Estimated by a model fitted to DFT

| compound | space group | case | method | result |
|---|---|---|---|---|
| rutile TiO2 | P42/mnm | P on Ti's site next to Sc on Ti's site | ML-HSE06 hybrid DFT | complex binding energy (neutral pair from neutral constituents, > 0 is attractive) 2.96 eV |
| c-In2O3 | - | S substituting for O neighboring N substituting for O | ML-predicted HSE06 hybrid DFT | complex binding energy (neutral pair from neutral constituents, > 0 is attractive) 0.49 eV |
| 4H-SiC | - | Cr substituting for C neighboring Be substituting for Si | estimated HSE06 hybrid DFT | complex binding energy (Be_Si^{0} + Cr_C^{2+} → (Be_Si-Cr_C)^{2+}, > 0 is attractive) 2.58 eV |
| monoclinic HfO2 | P2_1/c, monoclinic | Hf interstitial neighboring Se substituting for O | ML-predicted HSE06 hybrid DFT | complex binding energy (neutral pair from neutral constituents, > 0 is attractive) 0.75 eV |
| beta-Ga2O3 | C2/m, monoclinic | Y substituting for Ga neighboring Na substituting for Ga | surrogate HSE06 hybrid DFT | complex binding energy (neutral pair from neutral constituents, > 0 is attractive) 0.3 eV |
| HfZrO4 | Pc | vacancy of Zr next to a vacancy of Zr, an ordered alloy | ML-estimated HSE06 hybrid DFT | complex binding energy (V_Zr^{0} + V_Zr^{0} → (V_Zr-V_Zr)^{0}, > 0 is attractive) 1.46 eV |
| cubic CaF2 | Fm-3m, cubic | N substituting for F neighboring I substituting for F | surrogate HSE06 hybrid DFT | complex binding energy (neutral pair from neutral constituents, > 0 is attractive) 1.88 eV |
| cubic diamond (C) | - | N at an interstitial site neighboring a substitutional Mg impurity | ML-predicted HSE06 hybrid DFT | complex binding energy (Mg_C^{2-} + N_i^{0} → (Mg_C-N_i)^{2-}, > 0 is attractive) 1.37 eV |
| MgO | Fm-3m | Sc on Mg's site next to interstitial H | surrogate HSE06 hybrid DFT | complex binding energy (EF = Ev + Eg/2, > 0 is attractive) -0.45 eV |
| alpha-quartz SiO2 | - | Cu at an interstitial site neighboring B substituting for Si | ML-predicted HSE06 hybrid DFT | complex binding energy (B_Si^{0} + Cu_i^{1+} → (B_Si-Cu_i)^{1+}, > 0 is attractive) 2.52 eV |
| alpha-SnO | - | Sc substituting for Sn neighboring Ga substituting for Sn | surrogate HSE06 hybrid DFT | complex binding energy (Ga_Sn^{0} + Sc_Sn^{1+} → (Ga_Sn-Sc_Sn)^{1+}, > 0 is attractive) 0.11 eV |
| α-GaN | - | N interstitial neighboring C substituting for N | surrogate HSE06 hybrid DFT | complex binding energy (n-type limit, EF = Ec, > 0 is attractive) -0.2 eV |
| beta-Si3N4 | P6_3/m, hexagonal | Y substituting for Si neighboring P substituting for Si | estimated HSE06 hybrid DFT | complex binding energy (P_Si^{3-} + Y_Si^{1-} → (P_Si-Y_Si)^{4-}, > 0 is attractive) -0.85 eV |
| zinc-blende GaAs | - | La substituting for Ga neighboring Cu substituting for Ga | surrogate HSE06 hybrid DFT | complex binding energy (Cu_Ga^{0} + La_Ga^{0} → (Cu_Ga-La_Ga)^{0}, > 0 is attractive) 0.25 eV |
| CuAu-type GaInAs2 | - | Re substituting for Ga neighboring C substituting for As, an ordered alloy | surrogate HSE06 hybrid DFT | complex binding energy (C_As^{1-} + Re_Ga^{2+} → (C_As-Re_Ga)^{1+}, > 0 is attractive) 0.66 eV |
| 2H-WSe2 | - | H at an interstitial site neighboring B substituting for W | surrogate HSE06 hybrid DFT | complex binding energy (neutral pair from neutral constituents, > 0 is attractive) 1.96 eV |
| cassiterite (SnO2) | - | Cd substituting for Sn neighboring Cd substituting for Sn | surrogate HSE06 hybrid DFT | complex binding energy (Cd_Sn^{1-} + Cd_Sn^{0} → (Cd_Sn-Cd_Sn)^{1-}, > 0 is attractive) 1.1 eV |
| m-ZrO2 | - | Sr substituting for Zr neighboring Si substituting for O | ML-HSE06 hybrid DFT | complex binding energy (Si_O^{2+} + Sr_Zr^{2-} → (Si_O-Sr_Zr)^{0}, > 0 is attractive) 1.61 eV |
| tetragonal TiSrO3 | - | vanadium at an interstitial site neighboring La substituting for Sr | ML-predicted HSE06 hybrid DFT | complex binding energy (La_Sr^{1+} + vanadium_i^{1+} → (La_Sr-vanadium_i)^{2+}, > 0 is attractive) -0.01 eV |
| zincite (ZnO) | - | O vacancy neighboring Lu substituting for Zn | surrogate HSE06 hybrid DFT | complex binding energy (Lu_Zn^{1+} + V_O^{0} → (Lu_Zn-V_O)^{1+}, > 0 is attractive) -0.18 eV |
| cuprite Cu2O | - | Te substituting for O neighboring P substituting for Cu | estimated HSE06 hybrid DFT | complex binding energy (P_Cu^{0} + Te_O^{0} → (P_Cu-Te_O)^{0}, > 0 is attractive) 0.63 eV |
| wurtzite AlN | P63mc | C on Al's site next to Fe on Al's site | surrogate HSE06 hybrid DFT | complex binding energy (C_Al^{2-} + Fe_Al^{1-} → (C_Al-Fe_Al)^{3-}, > 0 is attractive) 0.18 eV |
| zircon-type HfSiO4 | - | K at an interstitial site neighboring antisite O on the Si sublattice | ML-estimated HSE06 hybrid DFT | complex binding energy (EF = Ev + Eg/2, > 0 is attractive) 1.36 eV |
| hexagonal BN | - | I substituting for N neighboring C substituting for B | ML-HSE06 hybrid DFT | complex binding energy (C_B^{1-} + I_N^{0} → (C_B-I_N)^{1-}, > 0 is attractive) 2.26 eV |
| diamond cubic Si | Fd-3m, cubic | substitutional Ca impurity neighboring a substitutional As impurity | estimated HSE06 hybrid DFT | complex binding energy (As_Si^{1+} + Ca_Si^{2-} → (As_Si-Ca_Si)^{1-}, > 0 is attractive) 1.39 eV |
| alpha-Al2O3 | - | Hf substituting for Al neighboring Ca substituting for Al | ML-estimated HSE06 hybrid DFT | complex binding energy (Ca_Al^{1+} + Hf_Al^{1+} → (Ca_Al-Hf_Al)^{2+}, > 0 is attractive) 0.07 eV |
| tetragonal ZrSiO4 | I4_1/amd, tetragonal | Zn substituting for Zr neighboring Li substituting for Zr | ML-predicted HSE06 hybrid DFT | complex binding energy (Li_Zr^{1+} + Zn_Zr^{0} → (Li_Zr-Zn_Zr)^{1+}, > 0 is attractive) 0.86 eV |
| 2H-MoS2 | P6_3/mmc, hexagonal | Nb substituting for Mo neighboring B substituting for Mo | surrogate HSE06 hybrid DFT | complex binding energy (neutral pair from neutral constituents, > 0 is attractive) 0.33 eV |
| zinc-blende InP | F-43m | Al on In's site next to interstitial N | ML-HSE06 hybrid DFT | complex binding energy (EF = Ev + Eg/2, > 0 is attractive) 0.41 eV |
| monoclinic ZnGaInO4 | P2/m, monoclinic | Zr substituting for Zn neighboring Sr substituting for Zn, an ordered alloy | estimated HSE06 hybrid DFT | complex binding energy (Sr_Zn^{0} + Zr_Zn^{2+} → (Sr_Zn-Zr_Zn)^{2+}, > 0 is attractive) 0.14 eV |
| ZnTe | F-43m | La on Zn's site next to a vacancy of Zn | estimated HSE06 hybrid DFT | complex binding energy (neutral pair from neutral constituents, > 0 is attractive) 2.58 eV |
| cubic BAs | F-43m, cubic | F at an interstitial site neighboring F at an interstitial site | ML-estimated HSE06 hybrid DFT | complex binding energy (neutral pair from neutral constituents, > 0 is attractive) 2.43 eV |